# Learned estimates of DFT results for possibly hypothetical materials

[ML-r2SCAN meta-GGA] glassy Zr–Hf–Si–Mg–O (12.4 at.% Zr, 9.5 at.% Hf, 7.4 at.% Si, 6 at.% Mg and 64.7 at.% O) (remark: a learned potential made the glass): total dielectric constant (electronic + ionic) = 15.4
[ML-HSE06 hybrid DFT] Ni2CoTeO6 in R3, (4-1-32) surface, from the bulk band edges: ionization energy = 7.24 eV
[ML-r2SCAN+rVV10] P-3m1 Mg3Sb2(10-11) on P63mc CdS(10-10) (remark: this method failed a lab check): interface separation energy = 0.69 J/m²
[ML-r2SCAN+rVV10] BaHI(001) on top of Zr3Al3C5(0001) (remark: this method failed a lab check): interface separation energy = 0.66 J/m²